Estimates for ideal, clean interfaces

tetragonal tantalum dioxide (100) deposited on monoclinic tantalum diantimonide (001) was studied in ML-estimated r2SCAN+rVV10, where its work of separation equals 2.11 J/m².